YScO3/K0.5Na0.5Ta0.75Nb0.25O3 interface, strained to YLuO3 (001) | an ML model of a dielectric-dependent hybrid+SOC (remark: this method failed a lab check) | conduction band offset of the second layer with respect to the first layer: -2.95 eV
Pt2Ga3 on Si(111), with segregated Ga | ML-r²SCAN with HSE06 band edges (remark: this method failed a lab check) | Schottky barrier Φn: 0.72 eV
Na2Cd5O5 (100) in Amm2, No. 38 | ML-DFT-r2SCAN | E_vac − EF: 3.53 eV
Ge3Al2O in P4132, No. 213 | ML-r²SCAN+rVV10 | heat of formation: -0.71 eV/atom
Ag2Ga2S3Se in C2, No. 5 | ML-r²SCAN+rVV10 | CBM effective mass: 0.173 m_0
a-Ga9Ge14Se77 | ML-r²SCAN+D3 (remark: a learned potential made the glass) | estimated bandgap without tail states: 1.56 eV
ZnSc2MoO6 in P1, No. 1 | ML-r²SCAN+U and HSE06 | εs: 20.4
NbGeSb (001) in P4/nmm, No. 129 | ML-r²SCAN+rVV10 | E_vac − EF: 4.95 eV
ScTm3C2S2 in P3m1, No. 156 | ML-DFT-r2SCAN | unscreened plasma frequency: 0.85 eV
Hf3Lu on amorphous Al2O3 | ML-DFT-r2SCAN (remark: a learned potential made the glass; this method failed a lab check) | effective work function (EWF): 3.53 eV
CaMgH4 in Cmcm, (100) surface, from the bulk band edges | ML-DFT-r2SCAN | valence band maximum below the vacuum level: 4.96 eV
ZnSr2F6 in P-1, No. 2 | ML-GW (G0W0 from r²SCAN) | estimated band gap Eg: 9.84 eV
Fm-3m Au(110) on P4/nmm PbClF(001) | ML-r²SCAN+rVV10 with HSE06 band edges (remark: this method failed a lab check) | Schottky barrier Φn: 0.93 eV
a-(ZnO)0.566(Ga2O3)0.156(SnO2)0.277 | ML-r²SCAN+rVV10 (remark: a learned potential made the glass) | density (d): 5.83 g/cm^3
NbZn7Rh7Au in Ibca, No. 73 | ML-DFT-r2SCAN | estimated band gap Eg: 0.00 eV
CaLa2F8 in I4/mmm, No. 139 | ML-DFT-r2SCAN | CBM effective mass: 16.4 m_0